Approximate values from a learned model for possibly hypothetical materials:

ML-r2SCAN meta-GGA run on cubic Fe₄Ge₅Rh₆Zn₃ [Fm3̄m], neutral Rh vacancy, rhodium chemical potential at its upper limit finished: energy of formation = 0.60 eV
ML-r2SCAN with HSE06 band edges run on triclinic Fe₂GaLi₉N₆ [P1], N vacancy (remark: further charges may be stable) finished: E(1+/0) - E_VBM = 2.02 eV